Machine-learning estimates, not calculations

Calculations on the Ca_Si-N_Si complex in 4H-SiC (space group P63mc) with ML-HSE06 (remark: shallow levels aren't counted) yield a transition level above valence band (-1/-2) of 2.91 eV. Calculations on sulfur substituting for oxygen next to interstitial iron in monoclinic HfO2 with ML-predicted HSE06 (remark: shallow levels aren't counted) yield a transition level above valence band (+8/+7) of 0.27 eV.